# Learned estimates of DFT results for possibly hypothetical materials (not simulated directly)

Calculations on La3CuAlSe7 [C2/m] with ML-r2SCAN and r2SCAN+rVV10 yield a highest LO frequency of the IR-active modes of 402 cm^-1.
With ML-DFT (r2SCAN), we obtain for Sr3CuSb2O9 [P63/mmc] a highest LO frequency of the IR-active modes of 756 cm^-1.
With ML-DFT (r2SCAN), we obtain for Al3Cd4Ag3Hg2S12 [I-42m, No. 121] a highest LO frequency of the IR-active modes of 466 cm^-1.
Calculations on SrLaPTe [R3m] with ML-r2SCAN+rVV10 and r2SCAN yield a highest LO frequency of the IR-active modes of 269 cm^-1.
With ML-DFT (r2SCAN), we obtain for Al35P36H3 [P3m1, No. 156] a highest LO frequency of the IR-active modes of 1024 cm^-1.
With ML-r2SCAN and r2SCAN+rVV10, we obtain for Na2CdGeTe2Se2 [C2, No. 5] a highest LO frequency of the IR-active modes of 279 cm^-1.
With ML-DFT (r2SCAN), we obtain for Ba6Ca4LaSiH19 [P3m1, No. 156] a highest LO frequency of the IR-active modes of 1268 cm^-1.
With ML-r2SCAN+rVV10 and HSE06, we obtain for Rb2CoS2 [Ibam] a highest LO frequency of the IR-active modes of 321 cm^-1.
Calculations on LuBiO2S [P21/m] with ML-DFT (r2SCAN) yield a highest LO frequency of the IR-active modes of 579 cm^-1.
With ML-r2SCAN+rVV10 and r2SCAN, we obtain for AgCdInSe3 [Cm, No. 8] a highest LO frequency of the IR-active modes of 231 cm^-1.
Calculations on AgScS2 [C2/m] with ML-DFT (r2SCAN) yield a highest LO frequency of the IR-active modes of 380 cm^-1.
Calculations on BaLaAuSSe2 [Cmcm, No. 63] with ML-r2SCAN+rVV10 and r2SCAN yield a highest LO frequency of the IR-active modes of 254 cm^-1.
Calculations on RaAl(BO3)F2 [P-62c, No. 190] with ML-DFT (r2SCAN) yield a highest LO frequency of the IR-active modes of 1364 cm^-1.
With ML-r2SCAN and r2SCAN+rVV10, we obtain for NH4Mg2(YO3)F2 [P-1] a highest LO frequency of the IR-active modes of 3768 cm^-1.
With ML-DFT (r2SCAN), we obtain for Ag3TiCl7 [P2/m] a highest LO frequency of the IR-active modes of 358 cm^-1.
Calculations on NaInRh4O8 [F-43m] with ML-DFT (r2SCAN) yield a highest LO frequency of the IR-active modes of 625 cm^-1.